Estimates, from a fitted model

Columns: ML-estimated bulk modulus [GPa]; ML-estimated enthalpy of formation [eV/atom]; ML-estimated maximum zone-centre phonon frequency [cm⁻¹]
Ta2SnC, 200, -0.45, 620
SrNb2S6, 48, -1.31, 430
Ca1.9Ba0.1NiWO6, 150, -2.62, 840
Fe0.97Ni0.03, 160, 0.01, 310
CdNi2, 140, -0.02, 260
KTa2O6, 140, -2.97, 950
NbBRh, 280, -0.65, 570
Ta0.24W0.76 (No. 229), 280, -0.11, 220
Y2Mg2O5, 140, -3.53, 670
Co0.95Rh0.05, 190, 0.00, 280
SiI6O5, 19, -0.77, 890
Li2.94Na0.06N, 47, -0.42, 690
Ba2CaCu2(BiTe4)2, 34, -0.86, 170
Zn0.92Mn0.08Se, 64, -0.86, 240
Hf3Pd, 130, -0.42, 180
TiVRe, 220, -0.30, 350
CaSm2Si2O8, 130, -3.59, 960
Li0.89Mo0.11, 17, 0.10, 400
Ti5Pd8, 160, -0.61, 260
HfMn5C4, 200, -0.29, 650
LuGe2, 90, -0.62, 230
Eu3Sn5, 45, -0.70, 160
HoAs5, 62, -0.53, 270
CuFeIrO4, 160, -1.13, 690
Nb4Mo, 190, -0.06, 230
Mg2SnSe4, 43, -1.01, 300
Sn3PdF8, 27, -2.27, 540
La0.25Sm1.75O3, 140, -3.78, 580
Ir0.12Pd0.88 (P63/mmc), 200, 0.04, 220
LaAl1.22Ni3.78, 120, -0.49, 340
Fe2(SO3)3, 41, -1.49, 1200
ZrSe1.8S0.2, 37, -1.53, 290